ML-r2SCAN predicts that PdRu (space group P42/mmc) has a plasma frequency ωp of 6.78 eV. ML-r²SCAN+rVV10 predicts that Gd₂Rh₂Hg (space group #127) has a plasma frequency ωp of 3.43 eV. ML-r2SCAN predicts that Ca₂Pd₃Bi (space group #166) has a plasma frequency ωp of 4.47 eV. ML-r2SCAN gives Li₂PdPt₃ (space group #194) a plasma frequency ωp of 4.84 eV. ML-r2SCAN predicts that Cs8Y10Sc3IrRu2 (space group Fdd2) has a plasma frequency ωp of 1.31 eV. ML-r2SCAN gives Ir₆Mo₅Al (space group #143) a plasma frequency ωp of 3.38 eV. ML-r2SCAN gives Sr₂GaSi (space group #11) a plasma frequency ωp of 2.17 eV. ML-r2SCAN predicts that TiNb10Al2V5Mo12 (space group Cm) has a plasma frequency ωp of 3.93 eV.